Properties predicted by machine learning (not first-principles results)

Crystal; Symmetry; Method; Mean linear thermal expansion coefficient at 300 K from r2SCAN [ppm/°C]
Nb12SnPbSi4C6; P-6, hexagonal; ML-r²SCAN, quasi-harmonic to first order; 6.8
Ti10Co5As10Ir3Rh2; Pm; ML-r²SCAN, quasi-harmonic to first order; 8.7